AlPSb (62.5% Sb)/InAs interface, (001) orientation, at the in-plane lattice constant of InP; ML-HSE06+SOC (remark: this method failed a lab check); electron barrier from AlP0.375Sb0.625 into InAs: -0.93 eV